Machine-learning estimates (not simulated directly).

## Cs8Ga27As19 in R3
ML-HSE06 results
estimated energy gap: 0.8 eV

## SrBiAlTiO$_{6}$ in #146
ML-HSE06 results
estimated energy gap: 4.3 eV

## Li$_{3}$InTe$_{3}$ in #36
ML-HSE06 results
estimated energy gap: 2.4 eV

## Be4Zn2Te3S3 in P1
ML-QSGW results
estimated energy gap: 4.0 eV

## Ca$_{2}$CoC in #122
ML-HSE06 results
estimated energy gap: 0.0 eV

## MoNi$_{2}$ZnP$_{3}$ in #160
ML-HSE06 results
estimated energy gap: 0.0 eV

## Cd$_{2}$BiAsIBr$_{3}$ in #10
ML-HSE06 results
estimated energy gap: 1.6 eV

## CdZn2Te3 in Fdd2
ML-HSE06 results
estimated energy gap: 2.0 eV

## In$_{3}$SeCl$_{7}$ in #1
ML-HSE06 results
estimated energy gap: 3.5 eV

## Al$_{3}$AsP$_{2}$S$_{9}$ in #62
ML-HSE06 results
estimated energy gap: 3.0 eV

## YTa7O19 in P-6c2
ML-HSE06 results
estimated energy gap: 4.8 eV

## Rb$_{2}$VPN$_{4}$ in #216
ML-GW (G0W0@r2SCAN) results
estimated energy gap: 2.6 eV

## SrIn$_{2}$SnN$_{4}$ in #160
ML-HSE06 results
estimated energy gap: 0.9 eV

## Zr$_{5}$HN$_{7}$ in #14
ML-HSE06 results
estimated energy gap: 1.9 eV

## ordered W$_{0.5}$Mo$_{0.5}$SeO in #1
ML-HSE06+D3 results
estimated energy gap: 1.2 eV

## Na7CaIn2Br15 in P-6
ML-HSE06 results
estimated energy gap: 3.5 eV

## Ag$_{11}$CuAl$_{12}$Se$_{12}$S$_{12}$ in #1
ML-GW (G0W0@HSE06) results
estimated energy gap: 3.0 eV

## Sr$_{3}$YCa$_{8}$(PO$_{4}$)$_{8}$ in #143
ML-PBE0 results
estimated energy gap: 1.9 eV

## NdSc$_{3}$O$_{6}$ in #206
ML-PBE0 results
remark: 4f levels left out
estimated energy gap: 6.0 eV

## Ba$_{24}$RhSb$_{5}$I$_{30}$ in #12
ML-HSEsol results
estimated energy gap: 1.1 eV

## Sr$_{6}$Bi$_{3}$As in #14
ML-G0W0 with spin-orbit coupling results
estimated energy gap: 0.9 eV

## MgTlCu2Te3S3 in P21/m
ML-HSE06 results
estimated energy gap: 0.0 eV

## RbSm(SO$_{4}$)$_{2}$ in #19
ML-HSE06 results
remark: 4f levels left out
estimated energy gap: 7.6 eV

## ordered K$_{0.5}$Li$_{0.5}$Ca$_{2}$SbO in #139
ML-G0W0 with spin-orbit coupling results
estimated energy gap: 1.9 eV

## FrRb2PdF5 in P4/mbm
ML-HSE06 results
estimated energy gap: 4.7 eV

## InTe$_{3}$ in #204
ML-HSE06 results
estimated energy gap: 0.0 eV

## LuScN2 in R-3m
ML-DD-r2SCANH with spin-orbit coupling results
estimated energy gap: 0.9 eV

## Ba(OCN)F in #14
ML-HSE06 results
estimated energy gap: 6.4 eV

## Ag8Hf4TaO4(PO4)7 in P1
ML-HSE06 results
estimated energy gap: 3.9 eV

## TlCuHg3Ga7Co2S13 in P4mm
ML-HSE06 results
estimated energy gap: 1.6 eV

## Mg$_{6}$Bi$_{2}$PN in #225
ML-HSE06 results
estimated energy gap: 1.0 eV

## Zn$_{2}$InPS$_{2}$ in #44
ML-HSE06 results
estimated energy gap: 2.3 eV